Estimated by a model fitted to DFT

Sr(001) on SnO2(101) (rutile structure) by ML-r2SCAN+rVV10 (remark: this method failed a lab check: a work of adhesion's change between two substrates) => interfacial work of separation 2.96 J/m^2